Surrogate-model predictions

Cu at an interstitial site paired with the Se_O substitutional defect at nearest-neighbour distance in α-Al2O3 [R-3c] was studied in ML-HSE06 (remark: shallow levels aren't counted), where its +4/+3 level, VBM-referenced equals 0.51 eV.

A nearest-neighbor pair of tungsten at a hafnium site and oxygen replacing a hafnium atom in monoclinic HfO2 [P21/c] was studied in surrogate HSE06 (remark: shallow levels aren't counted), where its ε(0/-1) above the valence band maximum equals 3.27 eV.

The Cl_i-Li_i pair in monoclinic ZrO2 [P21/c] was studied in surrogate HSE06 (remark: shallow levels aren't counted), where its thermodynamic charge transition level (+2/+1) from the valence band equals 2.19 eV.